Machine-learning estimates, not calculations

alpha-quartz SiO2 in P3_221, Ag-for-Si substitution adjacent to a S-for-O substitution / ML-estimated HSE06 / pair binding energy (Fermi energy at mid-gap, energy cost of separating the pair) 3.15 eV
wurtzite GaN, C-for-Ga substitution adjacent to Li in an interstitial position / estimated HSE06 / pair binding energy (neutral defects, energy cost of separating the pair) 0.95 eV
wurtzite ZnO in P63mc, C on Zn's site next to Cl on O's site / estimated HSE06 / pair binding energy ((C_Zn–Cl_O)• formed from C_Zn× + Cl_O•, energy cost of separating the pair) 1 eV
diamond cubic Si in Fd-3m, Sb on Si's site next to interstitial Co / ML-HSE06 / pair binding energy (Fermi energy at the conduction band edge, energy cost of separating the pair) 0.06 eV
monoclinic HfO2 in P21/c, Ni on Hf's site next to Ta on Hf's site / ML-estimated HSE06 / pair binding energy ((Ni_Hf–Ta_Hf)× formed from Ni_Hf′ + Ta_Hf•, energy cost of separating the pair) 0.36 eV
3C-SiC in F-43m, La on C's site next to interstitial H / ML-predicted HSE06 / pair binding energy ((La_C–H_i)•• formed from La_C• + H_i•, energy cost of separating the pair) 1.22 eV
sapphire (Al2O3), Ca-for-Al substitution adjacent to a Li-for-Al substitution / ML-estimated HSE06 / pair binding energy ((Ca_Al–Li_Al)•• formed from Ca_Al• + Li_Al•, energy cost of separating the pair) 1.16 eV
HfZrO4 in Pc, Al on Zr's site next to Sr on Zr's site, an ordered alloy / ML-HSE06 / pair binding energy ((Al_Zr–Sr_Zr)× formed from Al_Zr× + Sr_Zr×, energy cost of separating the pair) 1.36 eV
monoclinic ZrO2 in P21/c, Nb on Zr's site next to S on O's site / ML-estimated HSE06 / pair binding energy ((Nb_Zr–S_O)••• formed from Nb_Zr• + S_O••, energy cost of separating the pair) -0.22 eV
rutile GeO2 in P4_2/mnm, Ni in an interstitial position adjacent to Ni in an interstitial position / estimated HSE06 / pair binding energy ((Ni_i–Ni_i)× formed from Ni_i× + Ni_i×, energy cost of separating the pair) 0.59 eV
2H-AlN, As-for-N substitution adjacent to a N vacancy defect / surrogate HSE06 / pair binding energy (neutral defects, energy cost of separating the pair) 0.94 eV
BN in F-43m, Cl-for-N substitution adjacent to an O-for-N substitution / ML-estimated HSE06 / pair binding energy ((Cl_N–O_N)••• formed from Cl_N•• + O_N•, energy cost of separating the pair) -1.5 eV
CaF2 in Fm-3m, Zr-for-Ca substitution adjacent to Mn in an interstitial position / estimated HSE06 / pair binding energy ((Zr_Ca–Mn_i)••• formed from Zr_Ca•• + Mn_i•, energy cost of separating the pair) -0.37 eV
beta-Ga2O3, Hf-for-Ga substitution adjacent to a Hf-for-Ga substitution / surrogate HSE06 / pair binding energy ((Hf_Ga–Hf_Ga)•• formed from Hf_Ga• + Hf_Ga•, energy cost of separating the pair) -0.32 eV
bixbyite In2O3 in Ia-3, Mg-for-In substitution adjacent to a P-for-O substitution / estimated HSE06 / pair binding energy ((Mg_In–P_O)× formed from Mg_In′ + P_O•, energy cost of separating the pair) 0.9 eV
β-Si3N4 in P63/m, Y on Si's site next to a vacancy of N / surrogate HSE06 / pair binding energy (neutral defects, energy cost of separating the pair) 4.76 eV
HfSiO4 in I41/amd, Zr on Si's site next to interstitial F / ML-predicted HSE06 / pair binding energy ((Zr_Si–F_i)′ formed from Zr_Si× + F_i′, energy cost of separating the pair) 0.77 eV
Cu2O in Pn-3m, Be-for-Cu substitution adjacent to a S-for-O substitution / ML-HSE06 / pair binding energy ((Be_Cu–S_O)• formed from Be_Cu• + S_O×, energy cost of separating the pair) 0.23 eV
anatase TiO2 in I4_1/amd, Mn-for-Ti substitution adjacent to a N-for-O substitution / estimated HSE06 / pair binding energy ((Mn_Ti–N_O)•••• formed from Mn_Ti× + N_O••••, energy cost of separating the pair) 0.93 eV
cubic Y2O3, Mg-for-Y substitution adjacent to H in an interstitial position / ML-predicted HSE06 / pair binding energy (neutral defects, energy cost of separating the pair) 4.93 eV